Throughout this document, values are a machine-learned model's estimates of what the named functional would produce, not calculations or measurements. Some random noise has been added.

Question: For N on the Si sublattice at an interface site in the a-Nb$_{0.9}$Ti$_{0.1}$O$_{2.45}$/SiGe(100) stack (remark: an idealized interface; a learned potential made the glass), what is the segregation energy in ML-r²SCAN? Answer: -2.82 eV.
When Na(110) on Si-terminated CoSi(111) with 12.8 C atoms per square nanometre trapped beneath the film (remark: not checked against measurements) is treated with ML-r²SCAN, the work of separation (relaxed, with the impurity staying on whichever surface gives the lower energy) is 1.51 J/m^2.
With the ML-r²SCAN functional, the segregation energy (minimum dopant energy over interface sites minus its energy within the semiconductor) for substitutional S on the Si site at the buried interface of NbGe$_{2}$ (CrSi2 type)-covered SiGe(110) (remark: an idealized interface) works out to -2.3 eV.
Question: For substitutional Te at the YNi/Si(100) interface (remark: an idealized interface), what is the segregation energy (final minus initial energy as the dopant leaves the semiconductor interior for the best interface site) in ML-r²SCAN? Answer: -1.8 eV.
The ML-r2SCAN+rVV10 functional places the interfacial work of separation for Ni(111)/AlF$_{3}$(11$\bar{2}$0) with 3/4 ML of S between film and substrate (remark: this method failed a lab check: a work of adhesion's change between two substrates) at 0.53 J/m^2.
The E_bind (neutral defects, positive if bound) obtained with ML-HSE for interstitial Al next to interstitial Al in zinc-blende SiGe (F-43m, an ordered alloy) is 0.9 eV.
According to ML-HSE, the incremental binding energy (separate cluster and interstitial minus the combined complex, all neutral) for diamond cubic elemental silicon (Fd-3m) containing one Fe atom in an interstitial position attached to a vacant site bordered by three As in substitutional positions equals 2.41 eV.
With exchange and correlation described by ML-r²SCAN, the dopant segregation energy (best interface site relative to the semiconductor interior, negative if the interface is preferred) for the Mg-on-Si substitution at an interface site in the a-Sc$_{0.9}$Al$_{0.1}$O$_{1.5}$/Si(100) stack (remark: an idealized interface; a learned potential made the glass) is -1.3 eV.
[ML-r2SCAN+rVV10] The relaxed separation work for the Pt(001)/SrMoO$_{4}$(112) stack with 0.62 ML of S between the layers (remark: this method failed a lab check: a work of adhesion's change between two substrates) is 0.6 J/m^2.
Evaluating the binding energy (positive if they attract) (between neutral defects) for Co_In-V_P in InP with ML-HSE gives about 0.06 eV.
Using ML-r²SCAN, we find that the relaxed work of separation (cost per unit area of detaching the film, with the impurity on the more favourable face) for Cr(110) on ZrN(110) with 11.3 atoms/nm² of F between them (remark: not checked against measurements) is about 0.35 J/m^2.
